Machine-learning estimates, not calculations

With ML-estimated HSE06, we obtain for S on C's site next to interstitial Li in C in Fd-3m (remark: shallow levels aren't counted) an E(0/−) - E_VBM of 4.69 eV. With ML-predicted HSE06, we obtain for a nearest-neighbor Li(i)–Cd(Si) pair in alpha-quartz SiO2 (remark: shallow levels aren't counted) an E(+/0) - E_VBM of 0.76 eV. With ML-predicted HSE06, we obtain for a nearest-neighbor Mn(In)–Li(Zn) pair in ZnGaInO4 in #10 (ordered alloy) (remark: shallow levels aren't counted) an E(+/0) - E_VBM of 0.62 eV. With ML-estimated HSE06, we obtain for a nearest-neighbor Ga(Mg)–Cu(Mg) pair in MgO in #225 (remark: shallow levels aren't counted) an E(+/0) - E_VBM of 3.22 eV.